Please note that all values here are machine-learned estimates of the indicated method's results, not actual calculations or measurements. Some random noise has been added.

The short answer is that the ML-HSE06 capture energy (drop in energy on adding one neutral interstitial to the neutral cluster) for the complex formed when an interstitial Ti atom joins a cluster of four Be substituted next to a vacancy in Si is 1.99 eV.
Turning to the In-on-Si substitution at the Li (bcc)/Si(111) interface (remark: an idealized interface), the ML-r2SCAN interface segregation energy (referenced to the dopant inside the semiconductor, negative if the best interface site attracts it) amounts to about -1.48 eV.
ML-HSE06 puts the defect-pair binding energy (all species neutral, positive for attraction) for the Co_i defect and one S atom in place of a host Si atom side by side in Si (Fd-3m) at about 1.30 eV.
With exchange and correlation described by ML-r2SCAN, the interfacial segregation energy (energy at the preferred interface site, taking the semiconductor interior as zero) for Ag at an interstitial site placed at the amorphous Zr0.6Tm0.4O1.54N0.17-on-Si(001) interface (remark: an idealized interface; a learned potential made the glass) is -2.80 eV.
Our ML-r2SCAN estimate of the film-substrate work of separation (including relaxation, with the impurity remaining on the surface where it is more stable) for Na(110)/TiO2-ended cubic perovskite-type SrTiO3(001) with 7.4e14 atoms/cm² of S between film and substrate (remark: not checked against measurements) is 0.7 J/m².
Property: relaxed work of separation (cost per unit area of detaching the film, with the impurity on the more favourable face); system: In(101) in contact with Al-ended 211 MAX-type Ta2AlC(0001) across an interface containing 2.0e14 P atoms per square centimetre (remark: this method has passed no lab check, and failed one on pairs that react); ML-r2SCAN+rVV10 value: 1.5 J/m².
The ML-r2SCAN+rVV10 functional places the relaxed film-substrate work of separation for the interface between Co(0001) and In2O3(11-20) (corundum structure) containing a sheet density of 4.4e14 O atoms per cm² (remark: this method failed a lab check: a work of adhesion's change between two substrates) at about 1.7 J/m².
The ML-HSE06 data give the interstitial detachment energy (cost of moving the added interstitial far from the cluster, all species neutral) for the complex formed when one Mn atom in an interstitial position joins a vacancy decorated with two Bi on adjacent substitutional sites in Si (Fd-3m) as 2.1 eV.
For LaB6 (relaxed from COD 2104747) on Si(111) with the N-on-Si substitution at the interface (remark: an idealized interface), the ML-r2SCAN dopant segregation energy (best interface site relative to the semiconductor interior, negative if the interface is preferred) is about -2.4 eV.
The work of separation for the In(101)/B-ended TaB2(0001) (aluminium diboride structure) stack with Cr at a dose of 1.2e15 cm^-2 between the layers (remark: not checked against measurements), according to ML-r2SCAN, is about 2.30 J/m².
Q: What is the ML-HSE06 pair binding strength (energy by which the neutral pair lies below its separate neutral constituents) for one As atom in place of a host S atom adjacent to a single Sc atom replacing W in monolayer WS2? A: 0.6 eV.
With the ML-HSE06 functional, the association energy (energy released on pairing, with all species neutral) for In on a host lattice site adjacent to a single Y atom replacing Si in silicon works out to 1.11 eV.
Q: What is the ML-r2SCAN bulk-to-interface transfer energy (dopant energy at the best interface site minus that in the semiconductor) for Al substituting for Si located at the Si(001)/Sc boundary (remark: an idealized interface)? A: -2.1 eV.
In ML-HSE06, the binding energy associated with the first-neighbour pair formed by vanadium substituting for Si and an extra Cl atom between lattice sites in silicon (remark: all defects neutral) is about 1.9 eV.
ML-r2SCAN+rVV10 puts the work of separation (relaxed, with the impurity staying on whichever surface gives the lower energy) for an overlayer of CuZn(110) on TaSi2(11-21) (C40 structure) with N at 4.3 atoms per nm² at the buried interface (remark: this method has passed no lab check, and failed one on pairs that react) at about 1.96 J/m².
The predicted interface segregation energy for C substituting for Ge where FeGe meets Ge(001) (remark: an idealized interface), using ML-r2SCAN, is about -1.1 eV.
Within the ML-r2SCAN approximation, the film-substrate work of separation (including relaxation, with the impurity remaining on the surface where it is more stable) for Ga(010) on molybdenum disilicide-type WSi2(001) with a sheet density of 3.2e14 F atoms per cm² trapped beneath the film (remark: not checked against measurements) takes the value 1.2 J/m².
The neutral-interstitial binding energy for a single Pt interstitial trapped by a cluster of two Se substituted next to a vacancy in Ge, according to ML-HSE06, is about 2.8 eV.
